Estimated by a model fitted to DFT

[estimated r2SCAN+rVV10] NaScO2(0001) (R-3m) on K2Se(110) (Fm-3m): work of separation W_sep = 0.79 J/m^2
[estimated r2SCAN+rVV10] Nb2C(100) (Pnma) on Fe3O4(111) (Fd-3m): work of separation W_sep = 3.76 J/m^2